CuInSe2(101) (I-42d) covered by TiO2(100) (P4_2/mnm) by ML-r2SCAN+rVV10 (remark: this method failed a lab check) -> work per unit area to separate the interface into two free surfaces 0.39 J/m^2
Zr(0001) (P6_3/mmc) covered by Cr(100) (Im-3m) by ML-r2SCAN+rVV10 (remark: this method failed a lab check) -> work per unit area to separate the interface into two free surfaces 3.36 J/m^2
Cu2O(111) (Pn-3m) covered by Ca2Al2O5(010) (Ima2) by ML-r2SCAN+rVV10 (remark: this method failed a lab check) -> work per unit area to separate the interface into two free surfaces 1.70 J/m^2
BaTiO3(210) (P4mm) covered by MgCu2(100) (Fd-3m) by ML-r2SCAN+rVV10 (remark: this method failed a lab check) -> work per unit area to separate the interface into two free surfaces 1.62 J/m^2
TaB(010) (Cmcm) covered by ZnSe(100) (F-43m) by ML-r2SCAN+rVV10 (remark: this method failed a lab check) -> work per unit area to separate the interface into two free surfaces 3.16 J/m^2
R-3m PtCoO2(0001) on P212121 Rb2S5(001) by ML-r2SCAN+rVV10 (remark: this method failed a lab check) -> work per unit area to separate the interface into two free surfaces 2.88 J/m^2
VN(100) (Fm-3m) covered by ZrH2(101) (I4/mmm) by ML-r2SCAN+rVV10 (remark: this method failed a lab check) -> work per unit area to separate the interface into two free surfaces 2.11 J/m^2
Sr2TiO4(001) (I4/mmm) covered by AgIn5Se8(001) (P-42m) by ML-r2SCAN+rVV10 (remark: this method failed a lab check) -> work per unit area to separate the interface into two free surfaces 0.55 J/m^2
Ca3PN(110) (Pm-3m) covered by Mo5Si3(110) (I4/mcm) by ML-r2SCAN+rVV10 (remark: this method failed a lab check) -> work per unit area to separate the interface into two free surfaces 1.88 J/m^2
Ca4P2O(001) (I4/mmm) covered by Ca3SnO(100) (Pm-3m) by ML-r2SCAN+rVV10 (remark: this method failed a lab check) -> work per unit area to separate the interface into two free surfaces 1.04 J/m^2
Mg2Si(111) (Fm-3m) covered by SrZrO3(001) (Pnma) by ML-r2SCAN+rVV10 (remark: this method failed a lab check) -> work per unit area to separate the interface into two free surfaces 1.11 J/m^2
Zr3GeO8(103) (I-42m) covered by InN(10-10) (P6_3mc) by ML-r2SCAN+rVV10 (remark: this method failed a lab check) -> work per unit area to separate the interface into two free surfaces 1.85 J/m^2
CdSe(110) (F-43m) covered by YB6(110) (Pm-3m) by ML-r2SCAN+rVV10 (remark: this method failed a lab check) -> work per unit area to separate the interface into two free surfaces 1.10 J/m^2
NdPdBi(110) (F-43m) covered by Pb2ZrTiO6(110) (I4mm) [perovskite (100)] by ML-r2SCAN+rVV10 (remark: this method failed a lab check) -> work per unit area to separate the interface into two free surfaces 1.38 J/m^2
C2/m As2Te3(100) on R-3m RbTmS2(10-14) by ML-r2SCAN+rVV10 (remark: this method failed a lab check) -> work per unit area to separate the interface into two free surfaces 0.28 J/m^2
ZrGe(110) (Pnma) covered by SnS2(0001) (P-3m1) by ML-r2SCAN+rVV10 (remark: this method failed a lab check) -> work per unit area to separate the interface into two free surfaces 1.50 J/m^2
ScSe(100) (Fm-3m) covered by LiCl(100) (Fm-3m) by ML-r2SCAN+rVV10 (remark: this method failed a lab check) -> work per unit area to separate the interface into two free surfaces 0.42 J/m^2
ScAlN2(100) (Pmc2_1) [wurtzite (11-20)] covered by BN(110) (F-43m), coincidence cell 2 by ML-r2SCAN+rVV10 (remark: this method failed a lab check) -> work per unit area to separate the interface into two free surfaces 1.66 J/m^2
Ge2As2Te5(0001) (P-3m1) covered by SiSe2(110) (Ibam) by ML-r2SCAN+rVV10 (remark: this method failed a lab check) -> work per unit area to separate the interface into two free surfaces 0.20 J/m^2
R-3m Sb(0001) on F-43m BeS(110) by ML-r2SCAN+rVV10 (remark: this method failed a lab check) -> work per unit area to separate the interface into two free surfaces 0.21 J/m^2
ZnV2O6(001) (C2/m) covered by Sb2Se3(100) (Pnma) by ML-r2SCAN+rVV10 (remark: this method failed a lab check) -> work per unit area to separate the interface into two free surfaces 0.33 J/m^2
Im-3m Na(111) on P4/nmm SnO(001) by ML-r2SCAN+rVV10 (remark: this method failed a lab check) -> work per unit area to separate the interface into two free surfaces 0.37 J/m^2
P63mc ZnO(0001)A on P4/nmm Ba2OTe(001) by ML-r2SCAN+rVV10 (remark: this method failed a lab check) -> work per unit area to separate the interface into two free surfaces 1.22 J/m^2
Fm-3m Al(111) on Pm-3m BaSnO3(100) by ML-r2SCAN+rVV10 (remark: this method failed a lab check) -> work per unit area to separate the interface into two free surfaces 2.13 J/m^2